Approximate values: calculated results with some random noise added.

The approximate DFT-r2SCAN value of the [0 0 1] migration barrier for diffusion of the $\mathrm{Sn_{Hf}}$-$\mathrm{V_{Hf}}$ complex in monoclinic HfO$_{2}$ (P2$_{1}$/c, charge state -4) is about 2.43 eV.
Within approximate DFT-HSE06, the metastable transition level ε(2+/+) measured from the VBM for Si on N's site next to interstitial H in beta-Si3N4 (P63/m) comes to 2.6 eV.
The approximate DFT-r2SCAN functional places the E$_{mig}$ within the (0 0 1) plane for interstitial F diffusion in hexagonal BN (P6$_{3}$/mmc, charge state -1) at 0.48 eV.
System: a-Ni$_{0.50}$Si$_{0.50}$/Si (contact sample 4, dopant: Al_Si, plane 2, site 3, NN: 4 Si); functional: approximate r2SCAN (VASP, relaxed); E$_{seg}$ relative to the bulk: about -0.23 eV.
Next is Mg in place of Al or Ga at the interface of Al0.25Ga0.75As on GaAs(001) (1.56×10¹⁴ per cm²), where approximate DFT-HSE06 puts the ΔE$_{seg}$ (GaAs bulk → interface) at 0.02 eV.
The approximate r2SCAN+rVV10 with HSE06 band edges data give the valence band offset E$_{v}$(Ta$_{3}$N$_{5}$) − E$_{v}$(GaN) for Cmcm Ta$_{3}$N$_{5}$(110) deposited on P6$_{3}$mc GaN(11$\bar{2}$0) as about -0.1 eV.
At the approximate DFT-r2SCAN level, the upper bound on the 3D migration barrier for interstitial As diffusion in GaN (charge state -1) (remark: In r2SCAN a form with the displaced host atom further from the guest, or the host further rearranged, lies up to 0.3 eV below the lowest compact form) is 1.4 eV.
Property: valence band offset E$_{v}$(In$_{0.875}$Ga$_{0.125}$As$_{0.375}$Sb$_{0.625}$) − E$_{v}$(InAs$_{0.5}$Sb$_{0.5}$); system: the interface of In$_{0.875}$Ga$_{0.125}$As$_{0.375}$Sb$_{0.625}$ with InAs$_{0.5}$Sb$_{0.5}$ on InP$_{0.3125}$Sb$_{0.6875}$(001) (remark: a layer has next to no gap); approximate HSE06+SOC value: -0.01 eV.
With approximate DFT-r2SCAN, the [0 1 0] migration barrier for diffusion of the $\mathrm{Si_{Al}}$-$\mathrm{V_{Al}}$ complex in θ-Al$_{2}$O$_{3}$ (C2/m, charge state -2) is 3.60 eV.
In this work, the valence band offset E$_{v}$(ZrS$_{3}$) − E$_{v}$(MgAl$_{2}$S$_{4}$) for monolayer MgAl$_{2}$S$_{4}$ stacked on monolayer ZrS$_{3}$ (remark: this method failed a lab check: barrier for holes) at the approximate r2SCAN+rVV10 with HSE06 band edges level is about -0.6 eV.
We consider diffusion of the $\mathrm{Pt_{Ti}}$-$\mathrm{V_{Ti}}$ complex in hcp Ti (P6$_{3}$/mmc), for which the approximate DFT-r2SCAN activation energy for diffusion (E$_{a}$) is 3.0 eV.
